Estimated by a model fitted to DFT

| formula | functional | work of separation [J/m²] |
|---|---|---|
| Fm-3m TiN(100) on I4/mcm Zr2Si(211) | ML-r²SCAN+rVV10 | 2.36 |